Values estimated by a neural network:

K3SbO4(10-1) surface [No. 13]; ML-DFT (r2SCAN); surface energy: 0.38 J/m^2
NbNi4B(0001) surface [No. 191]; ML-DFT (r2SCAN); surface energy: 2.21 J/m^2
Ce6Mg23Sb [Fm-3m], (110) surface; ML-DFT (r2SCAN); surface energy: 0.89 J/m^2
NiPtCuGa(311) surface [No. 216]; ML-DFT (r2SCAN); surface energy: 1.70 J/m^2